Surrogate-model predictions for known or invented materials (not simulated directly)

Q: What does ML-r2SCAN meta-GGA give for CN5Zr3 (space group Pmmm)?
A: The vibrational free energy (600 K) is -18 meV/atom.